ThCaSrPo4 (P4mm), (100) surface plane | ML-r2SCAN | surface energy 0.4 J/m²